Approximate values from a learned model for materials that may not exist (not calculations)

With ML-DFT (r2SCAN), we obtain for TiTaRuO6(001) (space group P-1) an ionisation energy of 5.10 eV. With ML-DFT (r2SCAN), we obtain for the (001) surface of SeSi2 (space group Pnma) an ionisation energy of 5.00 eV. With ML-DFT (r2SCAN), we obtain for the (211) surface of Li4SrCu3F12 (space group Im-3) an ionisation energy of 6.61 eV. With ML-r2SCAN+rVV10, we obtain for Fe6MoO12(11-20) (space group R-3) an ionisation energy of 6.28 eV. Calculations on TlCaVO5(100) (space group C2/c) with ML-DFT (r2SCAN) yield an ionisation energy of 6.74 eV. With ML-r2SCAN+U, we obtain for HfTa2Cu3SnO12(111) (space group Pn-3) an ionisation energy of 6.56 eV. Calculations on the (221) surface of Li3AlSb2 (space group Cmce) with ML-r2SCAN+rVV10 yield an ionisation energy of 4.18 eV. With ML-r2SCAN+rVV10, we obtain for BiGaO3(001) (space group Pm) an ionisation energy of 5.93 eV. Calculations on distorted inverse spinel LiCuVO4(101) with ML-r2SCAN+U yield an ionisation energy of 5.89 eV. Calculations on K2AgAs(100) (space group Cmcm) with ML-r2SCAN+rVV10 yield an ionisation energy of 1.97 eV. Calculations on ZrSeO5(100) (space group C2/c) with ML-DFT (r2SCAN) yield an ionisation energy of 7.79 eV. With ML-r2SCAN+rVV10, we obtain for the (101) surface of Li2Mg2US6 (space group C2/m) an ionisation energy of 6.06 eV.